ML-DFT (r2SCAN) gives the Rh_Zn–Zn_Rh double antisite in ZnRhY [Pnma] (charge: 0) an energy to exchange two nearby atoms of 1.0 eV.

ML-DFT (r2SCAN) predicts that the Ge_Ti–Ti_Ge double antisite in TiTbGe [Cmcm] (charge: 0) has an energy to exchange two nearby atoms of 2.9 eV.

ML-DFT (r2SCAN) gives Ag and Bi on each other's sites in Ag4SnBi [F-43m] (charge: 0) an energy to exchange two nearby atoms of 0.5 eV.

ML-DFT (r2SCAN) predicts that Mg and Pt on each other's sites in Mg4Al4PdPt7 [P4mm] (charge: 0) has an energy to exchange two nearby atoms of 1.3 eV.